# Learned estimates of DFT results (not calculations)

According to ML-DFT-LDA, the SrScPO (010) surface in Pmc2_1, no. 26 has a VBM depth below vacuum of 3.35 eV.
According to ML-r2SCAN+rVV10, the NaTcO4 (100) surface in I4_1/amd, no. 141 has a VBM depth below vacuum of 8.28 eV.